# Approximate values from a learned model (not simulated directly)

- rhombohedral PtCoO2 (11-20)/monoclinic Ga2O3 (100) junction: ML-r2SCAN+rVV10 (remark: this method failed a lab check) work of separation W_sep 1.39 J m-2
- La9Mg3Sb3Te19Se2 [P-1, no. 2], neutral Te vacancy, Te-rich regime: ML-r2SCAN+rVV10 formation enthalpy 1.96 eV
- Rh2Te2IBr [Cm]: ML-r2SCAN+rVV10 average electron effective mass 0.45 mₑ
- BiSbO4 [Pnn2], Bi and Sb on each other's sites, charge: 0: ML-r2SCAN close anti-site pair energy 2.29 eV
- trigonal PdTe2 (0001)/cubic LaAlO3 (110) stack: ML-r2SCAN+rVV10 with HSE06 band edges (remark: this method failed a lab check) electron Schottky barrier 2.12 eV
- Ba4PtIn12 [Im-3m, no. 229]: ML-r2SCAN r2SCAN plasma frequency 3.77 eV
- NaMn6O8(PO4) [I41/acd, no. 142]: ML-r2SCAN+U hole effective mass 5.1 mₑ
- BaSc2Se4 [R-3, no. 148]: ML-r2SCAN shear modulus of elasticity 23.8 GPa
- TiMoOs2 [Fm-3m, no. 225], (110) slab: an ML model of the study of adsorption in HSE06+D4 (starting from r2SCAN's structures) hydrogen adsorption energy E_ads at the HSE06-D4 level -1.10 eV
- Ba2ScTaO6 [Fm-3m, no. 225], C replacing Ta: ML-r2SCAN with HSE06 band edges (remark: further charges may be stable) charge-state transition level (0/-1) referenced to the VBM 1.33 eV
- SnTa2O6 [C2/c], Cl on O's site: ML-r2SCAN with HSE06 band edges (remark: further charges may be stable) charge-state transition level (+1/0) referenced to the VBM 2.55 eV
- junction between β-Al0.5In0.25Ga1.25O3 and β-Lu2O3, (010) orientation, at the in-plane lattice constant of β-Ga2O3: an ML model of a dielectric-dependent hybrid + SOC (remark: this method failed a lab check) VBO (β-Al0.5In0.25Ga1.25O3 relative to β-Lu2O3) -0.42 eV
- CePdGa6 [P4/mmm, no. 123], (001) slab: ML-r2SCAN specific surface energy 1.15 J m-2
- TiNi4Al3 [P4/mmm, no. 123], (111) slab: ML-r2SCAN specific surface energy 2.07 J m-2
- Cu5ZnSi [C2/m, no. 12]: ML-PBEsol bulk modulus B0 154 GPa
- Mo3Rh/SiO2 stack: ML-r2SCAN (remark: a learned potential made the glass) unrelaxed W_sep 1.42 J m-2